## Fe8In2Sn in C2/m, (20-1) surface
ML-r²SCAN results
surface energy: 1.35 J/m2

## orthorhombic CaO7Si2Ti (0 1 0) in Cmcm, from the bulk band edges
ML-r²SCAN results
ionization energy: 6.63 eV

## zirconium disilicide on aluminum nitride (10-10)
ML-r2SCAN with HSE06 band edges results
remark: this method failed a lab check
electron barrier: 2.34 eV

## tetragonal Al3Cu4La2Zn in P-4m2
ML-r²SCAN results
plasma frequency: 4.26 eV